Surrogate-model predictions for possibly hypothetical materials (not first-principles results)

melt-quenched amorphous 41.4Ta2O5·38.7Y2O3·19.8SiO2 | ML-r²SCAN (remark: a learned potential made the glass) | static dielectric constant 17